| formula | symmetry | functional | Young's modulus of elasticity [GPa] |
|---|---|---|---|
| Ca4InTaO8 | Cmmm | ML-DFT (r2SCAN) | 166 |
| Ni2PtGe3 | R-3m | ML-DFT (r2SCAN) | 145 |
| Sr3Al4As4 | C2/m | ML-DFT (r2SCAN) | 76 |
| BaPtYZn2 | P3 | ML-DFT (r2SCAN) | 44.4 |
| RbCu2GaSe4 | I-4 | ML-DFT (r2SCAN) | 31.6 |
| TaNb16AlSi17 | I4mm | ML-DFT (r2SCAN) | 303 |
| Y2PdZn3In4 | P-4m2 | ML-DFT (r2SCAN) | 68 |
| BiIrSe3 | Pnma | ML-r²SCAN+rVV10 | 77 |
| TaIn12Co12Cu6 | C2/m | ML-DFT (r2SCAN) | 125 |
| Li2Rb2GeTe4 | Fmm2 | ML-r²SCAN+rVV10 | 22.7 |
| SrCa5Sn2Se4S4 | Pna21 | ML-r²SCAN+rVV10 | 78 |
| Sc3Zr4Mn | P63/mmc | ML-DFT (r2SCAN) | 96 |